- ordered Ni₂Ge₀.₅Si₀.₅ (Pnma, no. 62): ML-r²SCAN maximum plasma frequency 3.74 eV
- Ra₂RuO₅ (I4mm, no. 107): ML-r²SCAN predicted aV (lowest direct gap) 0.48 eV
- In₄GeSb₂Te (I4̄, no. 82): ML-r²SCAN+rVV10 E-modulus 55 GPa
- Sr₆Ca₅Zn₃Ni₁₈Rh₁₆ (P4/mmm, no. 123): ML-r²SCAN unscreened Drude ħω_p 2.74 eV
- RbYbS₂ (R3̄m, no. 166): ML-r²SCAN unscreened Drude ħω_p 0.94 eV
- Na₂RaCoV₂O₈ (P3̄, no. 147): ML-r²SCAN+U width of the widest forbidden frequency range between phonon bands 321 cm-1
- ZrSiSeS₃ (Pmn2₁, no. 31): ML-r²SCAN+rVV10 shifted to the HSE06 gap energy at which direct absorption first reaches 10 per micrometre 2.78 eV
- AgRhTe (F4̄3m, no. 216): ML-r²SCAN ε″ (interband, 2 eV) 10.2
- CaTiO₃ (I4̄, no. 82): ML-r²SCAN 13 component of the elastic stiffness tensor in Voigt notation 93 GPa
- FeCePaO₆ (P3̄1c, no. 163): ML-r²SCAN+U shifted to the HSE06 gap energy at which direct absorption first reaches 10 per micrometre 3.58 eV
- YMnAuGa2 (I-4m2): ML-r²SCAN volume magnetization μ0M 0.377 T
- C₄H₁₂NiO₉ (Cc, no. 9): ML-r²SCAN+U+rVV10 66 component of the elastic stiffness tensor in Voigt notation 12.6 GPa
- CaY₂O₄ (Pnma, no. 62), V(Ca) (q = 0) defect, Ca-rich: ML-r²SCAN unrelaxed E_form 10.3 eV
- AuOs₂ (P6₃/mmc, no. 194): ML-r²SCAN electron spin polarisation at εF -6 %
- B₄Sc₂Si₃O₁₁ (P2₁2₁2, no. 18): ML-HSE predicted direct band gap 2.71 eV
- hexagonal BN(0001) deposited on HgCdO₂(111̄): ML-r²SCAN+rVV10 interface dipole (ID) -0.05 eV